# Predictions of a model fitted to DFT (not calculations)

orthorhombic BaSrDy4O8 [Pmc21, orthorhombic] / ML-r2SCAN / hole mass: 3.8 m_e
monoclinic RbNbSn3S3Br6 [C2/m, monoclinic] / ML-r2SCAN+rVV10 / hole mass: 0.86 m_e
cubic Rb2MnPuO6 [Fm-3m, cubic] / ML-r2SCAN+U / hole mass: 2.47 m_e
triclinic CoCr2Ti3(VO4)6 [P1, triclinic] / ML-r2SCAN+U / hole mass: 14.1 m_e
B26H20O4 [P-1] / ML-r2SCAN+rVV10 / hole mass: 10.8 m_e
rhombohedral Ba3NbAl3N6 [R3, rhombohedral] / ML-r2SCAN / hole mass: 1.50 m_e
triclinic Sr6Cr2RuO12 [P-1, triclinic] / ML-r2SCAN+U+rVV10 / hole mass: 3.7 m_e
triclinic Se19H12O2S [P-1, triclinic] / ML-r2SCAN+rVV10 / hole mass: 3.7 m_e